Estimated by a model fitted to DFT

According to estimated r2SCAN, the +1 state of O-site As with an adjacent O vacancy in Al2O3 (θ-phase) has a migration barrier of 2.68 eV.
At the surrogate HSE06 level, interstitial Mn with charge 0 in 3C-SiC shows a migration energy of 2.11 eV.